{"compound": "Si29.6La10B2.1O20.4N37.9 glass", "method": "ML-r²SCAN+rVV10", "remark": "a learned potential made the glass", "formation energy per atom (E_form) [eV per atom]": -1.89}
{"compound": "I4/mcm Nb5Si3(110) on Pnma Sr2Ge(010)", "method": "ML-r²SCAN+rVV10", "remark": "this method failed a lab check", "work per unit area to separate the interface into two free surfaces [J m-2]": 1.99}